Approximate values: calculated results with some random noise added.

As for interstitial Zr diffusion in monoclinic hafnia (2+ charge state), the upper-bound migration energy E$_m$ parallel to the (0 1 0) plane with approximate r²SCAN comes out at 2.67 eV.
Property: charge-state transition level (2-/-) referenced to the VBM; system: a defect pair of a native O interstitial and a native O interstitial in quartz (silica) (P3$_2$21, #154); approximate PBE0 value: about 5.48 eV.
Here the valence band lineup (SiO$_2$ measured from La$_4$Ti$_3$O$_{12}$) for trigonal SiO$_2$(10-10)/rhombohedral La$_4$Ti$_3$O$_{12}$(0001) is given by approximate r2SCAN+rVV10 with HSE06 band edges as about -0.3 eV.
In the case of the Si$_{0.875}$Ge$_{0.0625}$Sn$_{0.0625}$/Si heterojunction (substrate: Si(001)), the valence band lineup (Si$_{0.875}$Ge$_{0.0625}$Sn$_{0.0625}$ measured from Si) from approximate HSE06+SOC is about 0.2 eV.
For V$_\text{Si}$-mediated Se$_\text{Si}$ diffusion in diamond-cubic silicon (neutral charge state, unpaired electrons: 2) (remark: If the spin changes on the way, to 0 unpaired electrons, the barrier in r2SCAN could be as low as 2.00 eV; If the spin changes on the way, to 0 unpaired electrons, the barrier in HSE06 could be as low as 2.01 eV), approximate HSE gives the E$_{mig}$ for 3D diffusion as about 2.4 eV.
Within approximate HSE, the charge-state transition level (2+/3+) under the CBM for a defect pair of N-site F and Ga-site C in wurtzite gallium nitride comes to 1.46 eV.
For orthorhombic CaNb$_2$O$_4$(011)/monoclinic HfO$_2$(10-1), the valence band lineup (CaNb$_2$O$_4$ measured from HfO$_2$) at the approximate r2SCAN+rVV10 with HSE06 band edges level of theory is 3.69 eV.
Going by approximate HSE, the association energy (neutral defects, > 0 is attractive) for a defect pair of La-site Si and La-site Si in hexagonal lanthana should be about 0.95 eV.
For reference, the approximate HSE metastable charge-state transition level (2-/-) under the CBM for a defect pair of La-site Y and La-site Ge in hexagonal lanthana (remark: Ge_La–Y_La(-1) has rearranged away from the named sites; the host may rearrange around Ge_La–Y_La(-1)) is about 0.3 eV.
Modelling BiTeBr/BiOBr bilayer with approximate r2SCAN+rVV10 with HSE06 band edges, one finds that the conduction band lineup (BiTeBr measured from BiOBr) is about -0.45 eV.
For reference, the approximate HSE energy of segregation to the interface from within InP for In$_{0.5}$Ga$_{0.5}$As on InP(001) with F incorporated interstitially at the interface (1.43×10¹⁴ per cm²) is -0.22 eV.
Entry for a defect pair of a Li interstitial and Ga-site Ca in beta-gallium(III) oxide: approximate HSE association energy (neutral defects, > 0 is attractive) = about 3.68 eV.
Using approximate r2SCAN+rVV10, we find that the ideal work of separation (W$_{sep}$) for tetragonal TaO$_2$(100) on hexagonal ZnS(0001)A [4H polytype] (remark: this method failed a lab check: work of separation) is 1.5 J/m².
With exchange and correlation described by approximate HSE, the metastable charge-state transition level (2-/-) referenced to the VBM for N on O's site next to interstitial Li in α-quartz SiO2 (P3221) (remark: the host may rearrange around N_O–Li_i(-2); some electrons of N_O–Li_i(-2) may be the host's own) is 6.95 eV.
Approximate r²SCAN puts the formation energy ΔE$_f$ per vacancy for V$_\text{Nb}$-mediated Mo$_\text{Nb}$ diffusion in bcc niobium at about 2.77 eV.
